Estimates, from a fitted model

For each compound: ML-estimated melting temperature [K]; ML-estimated mean atomic volume [Å³]; ML-estimated thermal conductivity [W/(m K)]; ML-estimated formation enthalpy [eV/atom]; ML-estimated Debye temperature [K]
GdB2 (P6/mmm): 2332, 12.42, 30.5, -0.66, 561
intermetallic La2Ni: 914, 27.8, 2.99, -0.22, 163
BiAu3Br3Cl9: 428, 28.8, 0.58, -0.46, 114
rubidium silver oxide Rb6Ag4O5: 913, 25.0, 1.17, -0.96, 170
EuCdGeTe4: 1008, 32.8, 0.73, -0.75, 156
intermetallic Gd26In9Fe8: 1212, 26.4, 2.03, -0.37, 202
intermetallic Nd26In9Os8 (P4/mbm, tetragonal): 1207, 27.7, 0.94, -0.42, 186
titanium silicide Ti3Si4: 1907, 14.66, 19.5, -0.68, 638
Hf2Te: 2355, 23.2, 7.2, -0.66, 224
intermetallic SrBi2: 1042, 33.4, 11.0, -0.67, 148
aluminum gallium oxide Al0.9Ga1.1O3 (C2/m, monoclinic): 2162, 9.94, 14.0, -2.81, 671
ruthenium oxide Ru3O: 1661, 12.44, 18.8, -0.26, 369
AlAgP2Se6: 930, 23.5, 1.49, -0.40, 193
potassium hafnium lead oxide K4Hf2PbO8: 1577, 15.41, 1.84, -2.50, 347
tantalum barium selenide TaBaSe3 (P21/c, monoclinic): 1574, 26.3, 2.23, -1.49, 152
AlSnPt: 1466, 19.42, 58, -0.69, 266
Cr2.04Se2.94S0.06: 1393, 19.41, 2.39, -0.71, 281
intermetallic LuIn: 1561, 25.2, 29.0, -0.52, 179
indium bismuth selenide In4Bi10Se21: 993, 27.7, 0.61, -0.39, 171
iridium oxide IrO3: 1229, 11.06, 28.8, -0.60, 430
potassium cesium chloride K0.79Cs0.21Cl: 977, 33.2, 2.35, -2.27, 200
Lu2S3I4O14: 913, 18.59, 1.87, -1.76, 215
potassium tantalum chloride KTaCl6: 634, 28.1, 0.82, -1.74, 139
SeOI2: 393, 31.4, 0.97, -0.24, 115
Li2S4W: 833, 23.1, 2.64, -0.94, 197
zinc phosphide Zn3P: 783, 18.01, 4.18, -0.16, 305
CaIF3: 843, 18.91, 1.33, -2.73, 227
intermetallic Zr7Co2Sn4: 1834, 20.2, 5.9, -0.66, 328
intermetallic CuHg (P6/mmm, hexagonal): 790, 16.45, 73, 0.00, 169
Br2Eu: 1044, 31.8, 1.02, -2.38, 162
dysprosium rhenium oxide DyRe3O12: 1027, 16.31, 2.43, -2.05, 245
K5Sn19: 636, 32.3, 17.2, -0.21, 164